Machine-learning estimates, not calculations

Crystal & Space group & Case & Method & Result \\
\hline
anatase TiO2 & I41/amd & Cu on Ti's site next to interstitial F & surrogate HSE & binding energy (Cu_Ti^- + F_i^- → (Cu_Ti-F_i)^2-, energy cost of separating the pair) 0.56 eV \\
wurtzite GaN & P63mc & P on Ga's site next to Sc on Ga's site & ML-predicted HSE & binding energy (P_Ga^0 + Sc_Ga^0 → (P_Ga-Sc_Ga)^0, energy cost of separating the pair) 0.42 eV \\
ordered zinc-blende Si0.5Ge0.5 & F-43m, #216 & Zr_i diffusion, doubly positive & estimated r²SCAN & migration barrier 1.83 eV \\
orthorhombic disilicon dinitride oxide & Cmc2_1, #36 & Mn_i diffusion, triply positive & ML-estimated r²SCAN & migration barrier 0.58 eV \\